Estimated by a model fitted to DFT

- Cu(001) on NaF(110): estimated r2SCAN+rVV10 (remark: this method failed a lab check: a work of adhesion's change between two substrates) work of separation 0.57 J/m²